Estimated by a model fitted to DFT

The germanium-copper pair (Ge_In–Cu_i) in bixbyite In2O3 (Ia-3) was studied in estimated HSE06 hybrid DFT (remark: shallow levels aren't counted), where its (+3/+2) level relative to the valence band maximum equals 1.11 eV. The germanium-niobium pair (GeLa–NbLa) in A-type La2O3 was studied in estimated HSE06 hybrid DFT (remark: shallow levels aren't counted), where its (+3/+1) level relative to the valence band maximum equals 3.24 eV.